Surrogate-model predictions

At the ML-r2SCAN+rVV10 level, Cmcm FeAl6(001) on Cmmm Ta5B6(010) shows a work of separation W_sep of 4 J m-2.

At the ML-r2SCAN+rVV10 level, P63/mmc Be(0001) on Pnma ThSe2(101) (remark: this method failed a lab check: work of separation) shows a work of separation W_sep of 0.67 J m-2.

According to ML-r2SCAN+rVV10, Pnma SnSe(100) on I-42d CuBSe2(110) has a work of separation W_sep of 0.32 J m-2.

At the ML-r2SCAN+rVV10 level, the PtAl(100) (P213)/C(100) (Fd-3m) interface (remark: this method failed a lab check: work of separation) shows a work of separation W_sep of 3.27 J m-2.

At the ML-r2SCAN+rVV10 level, the YMg(110) (Pm-3m)/LiF(100) (Fm-3m) interface (remark: this method failed a lab check: work of separation) shows a work of separation W_sep of 0.41 J m-2.

According to ML-r2SCAN+rVV10, R-3m CuInO2(11-20) on R-3m CsICl2(01-12) has a work of separation W_sep of 0.49 J m-2.

According to ML-r2SCAN+rVV10, the Be(10-10) (P63/mmc)/Pd2Si(10-10) (P-62m) interface has a work of separation W_sep of 3.79 J m-2.

According to ML-r2SCAN+rVV10, the AuZn(110) (Pm-3m)/Sb(0001) (R-3m) interface has a work of separation W_sep of 0.76 J m-2.

According to ML-r2SCAN+rVV10, the Mg(0001) (P63/mmc)/BaMgF4(010) (Cmc21) interface (remark: this method failed a lab check: work of separation) has a work of separation W_sep of 0.33 J m-2.

At the ML-r2SCAN+rVV10 level, the Ag3Sn(100) (Pmmn)/MnPS3(001) (C2/m) interface (remark: this method failed a lab check: work of separation) shows a work of separation W_sep of 0.43 J m-2.

At the ML-r2SCAN+rVV10 level, P63/mmc Ti(10-10) on P63/mmc SrCuAs(10-10) (remark: this method failed a lab check: work of separation) shows a work of separation W_sep of 2.11 J m-2.

According to ML-r2SCAN+rVV10, the Li(110) (Im-3m)/Pt2Si3(10-10) (P63/mmc) interface has a work of separation W_sep of 2.15 J m-2.

According to ML-r2SCAN+rVV10, the Ag2O(110) (Pn-3m)/YPtSb(110) (F-43m) interface has a work of separation W_sep of 2.46 J m-2.

At the ML-r2SCAN+rVV10 level, P63/mmc AuSn(10-10) on R-3m Sb2Te3(0001) (remark: this method failed a lab check: work of separation) shows a work of separation W_sep of 0.45 J m-2.

According to ML-r2SCAN+rVV10, the CdS(10-10) (P63mc)/Zn3Mo2O9(001) (P21/m) interface has a work of separation W_sep of 0.67 J m-2.

At the ML-r2SCAN+rVV10 level, Pnma SrCaSi(100) on F-43m BN(111)A shows a work of separation W_sep of 1.83 J m-2.